Calculated results with some random noise added

formula  system  method  binding energy (positive if they attract) (C_O(+2) + Ti_Hf(0) → C_O–Ti_Hf(+2)) [eV]
polar orthorhombic HfO2  nearest-neighbour configuration of substitutional C on the O site and Ti at a site normally held by Hf  approximate HSE06  2.08